Q: What does ML-r2SCAN with hybrid band edges give for the a-Si₀.₈La₀.₂O₁.₉/Si interface (remark: a learned potential made the glass; this method failed a lab check)?
A: The electron barrier is 2.7 eV.

Q: What does ML-r2SCAN with hybrid band edges give for the a-In₀.₈Si₀.₂S₁.₆/InP interface (remark: a learned potential made the glass; this method failed a lab check)?
A: The electron barrier is 1.0 eV.

Q: What does ML-r2SCAN with hybrid band edges give for the a-Si₀.₇Zr₀.₃O₁.₄₅N₀.₃₆/Ge interface (remark: a learned potential made the glass; this method failed a lab check)?
A: The electron barrier is 3.0 eV.

Q: What does ML-r2SCAN with hybrid band edges give for the a-Ho₀.₆Zr₀.₄O₁.₇/4H-SiC interface (remark: a learned potential made the glass; this method failed a lab check; 4f levels left out)?
A: The electron barrier is 0.2 eV.

Q: What does ML-r2SCAN with hybrid band edges give for amorphous Al0.6Hf0.4S1.24N0.31 on SiGe3 (remark: a learned potential made the glass; this method failed a lab check)?
A: The electron barrier is 1.5 eV.

Task: estimate the ML-r2SCAN with hybrid band edges result for amorphous B0.7Sn0.3O1.65 on GaN (remark: a learned potential made the glass; this method failed a lab check).
Answer: electron barrier 1.2 eV

Task: estimate the ML-r2SCAN with hybrid band edges result for amorphous Pr0.8Zr0.2O1.6 on GaN (remark: a learned potential made the glass; this method failed a lab check; 4f levels left out).
Answer: electron barrier 1.6 eV

Q: What does ML-r2SCAN with hybrid band edges give for amorphous Ba2La2O5 on InGaP2 (remark: a learned potential made the glass; this method failed a lab check)?
A: The electron barrier is 1.3 eV.

Q: What does ML-r2SCAN with hybrid band edges give for amorphous Hf0.6Y0.4O1.8 on monolayer WSe2 (remark: a learned potential made the glass; this method failed a lab check)?
A: The electron barrier is 2.1 eV.

Task: estimate the ML-r2SCAN with hybrid band edges result for the a-Ge₀.₉La₀.₁O₁.₉₅/InAs interface (remark: a learned potential made the glass; this method failed a lab check).
Answer: electron barrier 2.2 eV

Q: What does ML-r2SCAN with hybrid band edges give for the a-BaZnO₂/Si interface (remark: a learned potential made the glass; this method failed a lab check)?
A: The electron barrier is 0.6 eV.

Task: estimate the ML-r2SCAN with hybrid band edges result for the a-Sn₀.₈In₀.₂O₁.₉/ML MoSe₂ interface (remark: a learned potential made the glass; this method failed a lab check).
Answer: electron barrier -1.7 eV